Q: What does ML-r2SCAN+U shifted to the HSE06 gap give for K2CoSiO4 [C2/m]?
A: The n(589 nm) is 1.7.

Task: estimate the ML-r2SCAN shifted to the HSE06 gap result for Na2YPuS4 [P422].
Answer: n(589 nm) 2.3

Task: estimate the ML-r2SCAN+rVV10 shifted to the HSE06 gap result for Pb3GeBr8 [R-3m].
Answer: n(589 nm) 2.4

Q: What does ML-r2SCAN+rVV10 shifted to the HSE06 gap give for NH4CsBr2 [C2/m]?
A: The n(589 nm) is 1.7.

Q: What does ML-r2SCAN+U shifted to the HSE06 gap give for NaLiSi2O6 [P4bm]?
A: The n(589 nm) is 1.5.

Task: estimate the ML-r2SCAN+rVV10 shifted to the HSE06 gap result for Li5(NH3)4(CN)6 [P21/c].
Answer: n(589 nm) 1.7

Q: What does ML-r2SCAN+rVV10 shifted to the HSE06 gap give for Hf3H6BiBr2NS2 [C2/c]?
A: The n(589 nm) is 2.8.

Task: estimate the ML-r2SCAN shifted to the HSE06 gap result for LiVZn3F12 [P3].
Answer: n(589 nm) 1.6

Q: What does ML-r2SCAN shifted to the HSE06 gap give for MgCd(GeO3)2 [R-3]?
A: The n(589 nm) is 1.9.

Q: What does ML-r2SCAN shifted to the HSE06 gap give for Ba2Al2Se5 [Pbca]?
A: The n(589 nm) is 2.4.

Task: estimate the ML-r2SCAN shifted to the HSE06 gap result for AuPa(NbO4)2 [C2/m].
Answer: n(589 nm) 2.3

Q: What does ML-r2SCAN+rVV10 shifted to the HSE06 gap give for Zn3(BCl4)Cl5 [P21/c]?
A: The n(589 nm) is 1.7.

Task: estimate the ML-r2SCAN+rVV10 shifted to the HSE06 gap result for BaRb2SiSe3S [Cm].
Answer: n(589 nm) 2.1

Task: estimate the ML model of an independent-particle absorption spectrum (r2SCAN, shifted to HSE06's gap) result for NaSb2BSe3 [Pnnm].
Answer: n(589 nm) 3.6

Task: estimate the ML-r2SCAN shifted to the HSE06 gap with spin–orbit coupling result for SrMg2BiAs [P1].
Answer: n(589 nm) 3.8

Q: What does ML-r2SCAN+U shifted to the HSE06 gap give for AsTa2O5Al [Pmn21]?
A: The n(589 nm) is 2.7.